Estimated by a model fitted to DFT

[ML-estimated r²SCAN+rVV10] hexagonal Hf(0001) covered by trigonal Ni₂In₃(101̄0): ideal work of separation (W_sep) = 3.71 J/m²
[ML-estimated r²SCAN+rVV10] cubic PbS(110) covered by tetragonal CuGaS₂(110): ideal work of separation (W_sep) = 0.56 J/m²
[ML-estimated r²SCAN+rVV10] PbFCl-type LaSF(001) covered by cubic Pd₃Sn(110) (remark: this method failed a lab check: work of separation): ideal work of separation (W_sep) = 1.61 J/m²
[ML-estimated r²SCAN+rVV10] Cu₃Au(111) deposited on La₂O₃(0001) (remark: this method failed a lab check: a work of adhesion's change between two substrates): separation work = 0.89 J/m²
[ML-estimated r²SCAN+rVV10] Pm-3m TbHg(110) on Im-3m Cs(100): ideal work of separation (W_sep) = 0.65 J/m²
[ML-estimated r²SCAN+rVV10] C15 HfMo₂(111) covered by antifluorite Ir₂P(100): ideal work of separation (W_sep) = 6.57 J/m²
[ML-estimated r²SCAN+rVV10] tetragonal Ta₅Si₃(110) covered by L10 NbIr(101): ideal work of separation (W_sep) = 4.85 J/m²
[ML-estimated r²SCAN+rVV10] hexagonal AlN(101̄0) covered by B2 TiTc(100) (remark: this method failed a lab check: work of separation): ideal work of separation (W_sep) = 2.64 J/m²
[ML-estimated r²SCAN+rVV10] fluorite CaF₂(110) covered by rhombohedral NiCl₂(0001): ideal work of separation (W_sep) = 0.24 J/m²
[ML-estimated r²SCAN+rVV10] monoclinic Pt₅Se₄(001) covered by cubic LaSn₃(110): ideal work of separation (W_sep) = 1.85 J/m²
[ML-estimated r²SCAN+rVV10] R-3m Ti5Al2C3(0001) on Fm-3m Al(111): ideal work of separation (W_sep) = 3.49 J/m²
[ML-estimated r²SCAN+rVV10] P63/mmc WS2(0001) on R-3m AgScO2(11-20): ideal work of separation (W_sep) = 0.45 J/m²
[ML-estimated r²SCAN+rVV10] Cmcm AgCuS(001) on R-3m RbTmS2(0001): ideal work of separation (W_sep) = 0.62 J/m²
[ML-estimated r²SCAN+rVV10] monoclinic Ti₈Se₃(201̄) covered by hexagonal MnSb(101̄0): ideal work of separation (W_sep) = 2.84 J/m²
[ML-estimated r²SCAN+rVV10] P21212 Pd7Se4(100) on Pm-3m Cu3Au(100): ideal work of separation (W_sep) = 2.87 J/m²
[ML-estimated r²SCAN+rVV10] La(111) deposited on Mo₂N(001) (remark: this method has passed no lab check, and failed one on pairs that react): separation work = 2.75 J/m²
[ML-estimated r²SCAN+rVV10] fcc Pd(111) covered by cubic BaMoO₃(110): ideal work of separation (W_sep) = 1.68 J/m²
[ML-estimated r²SCAN+rVV10] C2 Ni5Ge3(110) on P42/mnm MoO2(100): ideal work of separation (W_sep) = 1.14 J/m²
[ML-estimated r²SCAN+rVV10] rock-salt KF(100) covered by tetragonal Co₂B(211) (remark: this method failed a lab check: work of separation): ideal work of separation (W_sep) = 0.54 J/m²
[ML-estimated r²SCAN+rVV10] tetragonal NaMgAs(001) covered by orthorhombic NbB(001) (remark: this method failed a lab check: work of separation): ideal work of separation (W_sep) = 1.37 J/m²
[ML-estimated r²SCAN+rVV10] tetragonal CuGaSe₂(101) covered by hexagonal Ru₂B₃(101̄0) (remark: this method failed a lab check: work of separation): ideal work of separation (W_sep) = 1.98 J/m²
[ML-estimated r²SCAN+rVV10] orthorhombic SrCaGe(001) covered by tetragonal SrHCl(001): ideal work of separation (W_sep) = 0.35 J/m²
[ML-estimated r²SCAN+rVV10] tetragonal Ba₂Nb₅O₉(001) covered by C40 TaGe₂(0001): ideal work of separation (W_sep) = 1.64 J/m²
[ML-estimated r²SCAN+rVV10] tetragonal AgGaSe₂(103) covered by MAX-phase Ti₂AlN(0001) (remark: this method failed a lab check: work of separation): ideal work of separation (W_sep) = 3.2 J/m²